Machine-learning estimates, not calculations

Within estimated r²SCAN+rVV10, Pn-3m Cu2O(111) on I41/amd ZrSiO4(100) is found to have an interfacial work of separation of 0.98 J m-2.
Within estimated r²SCAN+rVV10, Fd-3m LuIr2(111) on F-43m InSb(111)A (remark: this method failed a lab check: work of separation) is found to have an interfacial work of separation of 2.53 J m-2.
cubic NaF(100) with a cubic ZrRu(100) overlayer was studied in estimated r²SCAN+rVV10 (remark: this method failed a lab check: work of separation), where its interfacial work of separation equals 1.29 J m-2.
hexagonal La(0001) with an orthorhombic LaRh(001) overlayer was studied in estimated r²SCAN+rVV10, where its interfacial work of separation equals 2.12 J m-2.
cubic Tm₂O₃(110) with a cubic Y₂O₃(110) overlayer was studied in estimated r²SCAN+rVV10, where its interfacial work of separation equals 2.92 J m-2.
post-perovskite CaPtO₃(010) with a rhombohedral TlBiS₂(101̄4) overlayer was studied in estimated r²SCAN+rVV10, where its interfacial work of separation equals 1.27 J m-2.
Within estimated r²SCAN+rVV10, P21212 Pd7Se4(010) on P63/mcm Nb5N6(10-10) is found to have an interfacial work of separation of 2.85 J m-2.
Within estimated r²SCAN+rVV10, R-3m CdCl2(0001) on R-3m RbErO2(10-14) is found to have an interfacial work of separation of 0.35 J m-2.
Within estimated r²SCAN+rVV10, hexagonal PrBr₃(112̄0) with a tetragonal Bi₂O₂Se(101) overlayer is found to have an interfacial work of separation of 0.22 J m-2.
pyrochlore Gd₂Ti₂O₇(100) with a CsCl-type SmRh(110) overlayer was studied in estimated r²SCAN+rVV10 (remark: this method failed a lab check: work of separation), where its interfacial work of separation equals 1.66 J m-2.
Within estimated r²SCAN+rVV10, tetragonal CuGaS₂(101) with a hexagonal NbSi₂(101̄0) overlayer (remark: this method failed a lab check: work of separation) is found to have an interfacial work of separation of 1.76 J m-2.
Pd(111) on Al-ended Ti3AlC2(0001) (312 MAX structure) was studied in estimated r²SCAN+rVV10 (remark: this method has passed no lab check, and failed one on pairs that react), where its interfacial work of separation equals 4.67 J m-2.